- Pb2CeFeO6 in R3: ML-r2SCAN+U (remark: without LO-TO splitting) highest zone-center phonon frequency 597 cm⁻¹
- Cu2Ba(NO4)2 in P1: ML-r2SCAN (remark: without LO-TO splitting) highest zone-center phonon frequency 1347 cm⁻¹